Estimated by a model fitted to DFT

[ML-estimated DFT-HSE06] ordered Si0.5Ge0.5 (F-43m), Nb(i) migration, ordered zinc-blende, 2+ charge state: migration barrier = 2.09 eV